Cu3Ga3Te4Se2 (Cc) by ML-r2SCAN+rVV10 → estimated bandgap energy 0.63 eV
monoclinic KTaSi₄WC₄N₄ (Cm) by ML-DFT (r2SCAN) → estimated bandgap energy 0.08 eV
orthorhombic Ga₃(PO₄)₂ (Cmce) by ML-r2SCAN+U → estimated bandgap energy 3.41 eV
CaNb2O6 (C2/m) by ML-DFT (r2SCAN) → estimated bandgap energy 4.20 eV
SrHf4Ag2O4 (Immm) by ML-DFT (r2SCAN) → estimated bandgap energy 0.00 eV
orthorhombic Ti₁₄AlZnIr₂Pd₂ (Pmmn) by ML-DFT (r2SCAN) → estimated bandgap energy 0.00 eV
hexagonal Hf₅PdBi₃ (P6₃/mcm) by ML-DFT (r2SCAN) → estimated bandgap energy 0.00 eV
orthorhombic Y₃Mg₅V₃Co₂O₁₇ (Pbcm) by ML-r2SCAN+U → estimated bandgap energy 1.16 eV